Machine-learning estimates, not calculations

baddeleyite-type HfO2, P_O-F_i pair by ML-HSE06 → neutral complex dissociation energy 3.09 eV
BAs (space group F-43m), Nb interstitial in charge state +3, zinc-blende by surrogate r2SCAN → long-range migration barrier 2.55 eV
theta-Al2O3, first-neighbour pair formed by Re occupying one Al site and substitutional Ba on the Al site by ML-estimated HSE06 (remark: shallow levels aren't counted) → +2/+1 charge-state transition energy above the VBM 0.65 eV
baddeleyite (ZrO2), Ta-on-Zr substitution directly beside Sr at a site normally held by Zr by ML-HSE06 (remark: shallow levels aren't counted) → transition level above valence band (+2/+1) 0.43 eV
wurtzite GaN, Hf in place of one Ga atom paired with O in place of one N atom by surrogate HSE06 → binding energy (positive if they attract) (Fermi level at the conduction band's bottom) -0.25 eV
alpha-quartz SiO2 (space group P3221), complex of As occupying one Si site and Se substituting for O at nearest-neighbour separation by ML-estimated HSE06 (remark: shallow levels aren't counted) → transition level above valence band (+1/-1) 4.32 eV
bixbyite In2O3, Mg on In's site next to Te on O's site by estimated HSE06 → energy gain upon Mg_In(-1) + Te_O(+4) → Mg_In–Te_O(+3) 2.82 eV
β-Si3N4, nearest-neighbour configuration of a single As atom replacing N and an empty N lattice site by surrogate HSE06 → pair binding energy for a Fermi level at the conduction band's bottom 1.5 eV
CdTe, mobile interstitial Sn in charge state +4, zinc-blende by ML-predicted r2SCAN → migration energy 1.34 eV
HfZrO4 (space group Pc), V_Hf vacancy next to a V_Hf vacancy, an ordered alloy by ML-predicted HSE06 (remark: shallow levels aren't counted) → transition level above valence band (-4/-6) 2.48 eV
molybdenite (MoS2) (space group P63/mmc), nearest-neighbour configuration of the V_S defect and a single Cu interstitial by ML-predicted HSE06 → binding energy when E_F lies at mid-gap 1.38 eV
ZnSe (space group F-43m), migration of interstitial molybdenum, zinc-blende, charge +4 by ML-estimated HSE06 → migration barrier 1.56 eV
α-quartz GeO2, Al_Ge-Mg_Ge pair by ML-HSE06 → binding energy, neutral complex from neutral partners 1.34 eV
β-Ga2O3, Ti at a site normally held by Ga and Ti substituting for Ga on neighbouring sites by estimated HSE06 → complex binding energy, Ti_Ga(0) + Ti_Ga(+1) → Ti_Ga–Ti_Ga(+1) 0.1 eV
wurtzite AlN, single Mn atom replacing Al as a nearest neighbour of an empty Al lattice site by estimated HSE06 (remark: shallow levels aren't counted) → transition level below conduction band (+2/+1) 5.05 eV
BN, Co_int with charge +2, zinc-blende by ML-predicted r2SCAN → diffusion barrier 1.68 eV
SiC, interstitial N atom [-1], 3C by ML-estimated HSE06 → migration barrier 2.47 eV
zinc-blende GaP, Ti substituting for Ga beside Se at a P site by surrogate HSE06 (remark: shallow levels aren't counted) → +1/0 transition level relative to the CBM (downward) 0.93 eV
germanium, nearest-neighbor pair of a Li atom at an interstitial site and As at a Ge site by estimated HSE06 → binding energy (positive if they attract) (As_Ge(+1) + Li_i(+1) + 2 e⁻ → As_Ge–Li_i(0)) 0.05 eV
zinc-blende InP, interstitial Mn next to interstitial N by estimated HSE06 (remark: shallow levels aren't counted) → transition level for +2/+1 relative to the VBM 0.21 eV
diamond cubic Si (space group Fd-3m), nearest-neighbour configuration of one Au atom in place of a host Si atom and Sn occupying one Si site by ML-predicted HSE06 → binding energy associated with Au_Si(+1) + Sn_Si(0) → Au_Si–Sn_Si(+1) 0.29 eV
rock-salt MgO, first-neighbour pair formed by Hf at a site normally held by Mg and the Cl interstitial by ML-estimated HSE06 → pair binding energy at total charge +1 1.34 eV
ZnTe, S atom at an interstitial site [+2], zinc-blende by estimated r2SCAN → activation energy for migration 0.76 eV
2H-WS2, Cu atom at an interstitial site next to interstitial Cu by estimated HSE06 → E_B (neutral) 1 eV